{"formula": "TaO(NbO4)", "sg": "P4/n", "xc": "ML-r²SCAN", "electron polaron binding [meV]": 202}